| Crystal | Symmetry | Case | Method | Ionization potential [eV] |
|---|---|---|---|---|
| rhombohedral Sb2SSe2(01-18) surface | R-3m, rhombohedral | from the bulk band edges | ML-HSE | 4.86 |
| rhombohedral CuGeF6(01-12) surface | R-3, rhombohedral | from the bulk band edges | ML-r²SCAN+U | 9.30 |
| orthorhombic Li2MnGeSe4(110) surface | Pna21, orthorhombic | from the bulk band edges | ML-r²SCAN+U | 6.01 |
| CdSe2 | Pnnm | (103) surface, from the bulk band edges | ML-r²SCAN | 5.17 |
| rhombohedral SrCaTe2(0001) surface | R-3m, rhombohedral | from the bulk band edges | ML-r²SCAN+rVV10 | 3.52 |
| cubic Ra2PtPuO6(110) surface | Fm-3m, cubic | from the bulk band edges | ML-HSE | 6.07 |
| Mg3MnV2O6 | P2/m | (001) surface, from the bulk band edges | ML-r²SCAN+U | 3.00 |
| orthorhombic Cs3YSb2(031) surface | Ibam, orthorhombic | from the bulk band edges | ML-r²SCAN+rVV10 | 2.33 |
| trigonal W5TeO18(01-11) surface | P-3, trigonal | from the bulk band edges | ML-r²SCAN+U | 9.04 |
| orthorhombic Y2BC2H(102) surface | Pnma, orthorhombic | from the bulk band edges | ML-r²SCAN | 3.52 |
| monoclinic Fe2O(SO4)2(010) surface | C2/m, monoclinic | from the bulk band edges | ML-HSE | 8.99 |
| monoclinic LiGaSSe(010) surface | Cc, monoclinic | from the bulk band edges | ML-HSE | 6.74 |
| cubic Cd3ZnSe4(100) surface | P-43m, cubic | from the bulk band edges | ML-HSE | 5.91 |
| Ag2SnTe2Se | C2/c | (112) surface, from the bulk band edges | ML-r²SCAN+rVV10 | 5.21 |
| trigonal Li14Ca2O9(2-1-11) surface | P-3, trigonal | from the bulk band edges | ML-HSE | 5.01 |
| monoclinic C5H9N5S(001) surface | P21/c, monoclinic | from the bulk band edges | ML-HSE | 6.28 |
| MgV2O6 | Pbcn | (311) surface, from the bulk band edges | ML-r²SCAN | 8.42 |
| tetragonal Li2CuVSe4(001) surface | P-42m, tetragonal | from the bulk band edges | ML-r²SCAN | 4.60 |
| Zr2Pt2GaIn | I-42d | (110) surface, from the bulk band edges | ML-r²SCAN | 4.56 |
| orthorhombic SnGeF4(010) surface | Aem2, orthorhombic | from the bulk band edges | ML-r²SCAN | 6.46 |
| orthorhombic NaLiMgSe2(010) surface | Aea2, orthorhombic | from the bulk band edges | ML-r²SCAN+rVV10 | 5.35 |
| orthorhombic Li5MgVNiAs4(211) surface | I222, orthorhombic | from the bulk band edges | ML-r²SCAN+rVV10 | 3.82 |
| monoclinic AlH2SICl2(001) surface | P21, monoclinic | from the bulk band edges | ML-r²SCAN+rVV10 | 7.01 |
| triclinic La2AsPS6(10-1) surface | P-1, triclinic | from the bulk band edges | ML-HSE | 5.94 |